compound & functional & result \\
\hline
tetragonal tungsten trioxide (001)/hexagonal ScAl$_3$C$_3$(0001) heterojunction & ML-r²SCAN+rVV10 with HSE06 band edges & barrier height for electrons going from ScAl$_3$C$_3$ to WO$_3$ -1.71 eV \\
rhombohedral barium hexafluoronickelate(IV) (11$\bar{2}$0)/orthorhombic strontium hafnate (010) heterojunction & ML-r²SCAN+rVV10 with HSE06 band edges & barrier height for electrons going from SrHfO$_3$ to BaNiF$_6$ -4.23 eV \\